Machine-learning estimates, not calculations

* HfZrO₄ (Pc), nearest-neighbor Ge_{Zr}–Y_{Zr} pair, alloy in an ordered configuration: ML-estimated HSE06 binding energy E_b (energy cost of separating the pair) for Fermi level at the host's own trapped hole's level 0.28 eV
* zinc-blende GaSb, nearest-neighbor Cᵢ–Coᵢ pair: ML-predicted HSE06 binding energy E_b (energy cost of separating the pair) for Cᵢ[-2] + Coᵢ[+1] → (Cᵢ-Coᵢ)[-1] 1.11 eV
* α-Al₂O₃, nearest-neighbor Ta_{Al}–Niᵢ pair: ML-HSE06 binding energy E_b (energy cost of separating the pair) for Fermi level in the middle of the gap 0.39 eV
* zinc-blende SiGe (F-43m), Be on Ge's site next to Ca on Si's site, an ordered alloy: ML-predicted HSE06 binding energy E_b (energy cost of separating the pair) for Be_{Ge}[-2] + Ca_{Si}[0] + h⁺ → (Be_{Ge}-Ca_{Si})[-1] 1.09 eV
* 2H-MoS₂, nearest-neighbor V_{S}–Naᵢ pair: surrogate HSE06 binding energy E_b (energy cost of separating the pair) for V_{S}[-2] + Naᵢ[+1] → (V_{S}-Naᵢ)[-1] 1.25 eV
* C (Fd3̄m), substitutional B adjacent to substitutional vanadium: surrogate HSE06 binding energy E_b (energy cost of separating the pair) for B_{C}[-1] + vanadium_{C}[+1] → (B_{C}-vanadium_{C})[0] 1.29 eV
* cubic Y2O3 (Ia-3), P on O's site next to Zr on Y's site: ML-HSE06 binding energy E_b (energy cost of separating the pair) for neutral pair from neutral constituents 3.24 eV
* zinc-blende InP, nearest-neighbor B_{In}–Sr_{In} pair: ML-HSE06 binding energy E_b (energy cost of separating the pair) for B_{In}[0] + Sr_{In}[+1] → (B_{In}-Sr_{In})[+1] 0.51 eV
* monoclinic HfO₂, nearest-neighbor B_{Hf}–Sr_{Hf} pair: ML-HSE06 binding energy E_b (energy cost of separating the pair) for B_{Hf}[-1] + Sr_{Hf}[0] → (B_{Hf}-Sr_{Hf})[-1] 2.15 eV
* diamond-cubic Ge (Fd3̄m), nearest-neighbor Se_{Ge}–Fᵢ pair: ML-HSE06 binding energy E_b (energy cost of separating the pair) for neutral pair from neutral constituents 1.61 eV
* InGaZnO₄ (P2/m), nearest-neighbor Ag_{Ga}–Zn_{Ga} pair, alloy in an ordered configuration: ML-predicted HSE06 binding energy E_b (energy cost of separating the pair) for Ag_{Ga}[-1] + Zn_{Ga}[-1] → (Ag_{Ga}-Zn_{Ga})[-2] -0.23 eV
* α-quartz SiO2 (P3221), Al on Si's site next to K on Si's site: estimated HSE06 binding energy E_b (energy cost of separating the pair) for neutral pair from neutral constituents 2.23 eV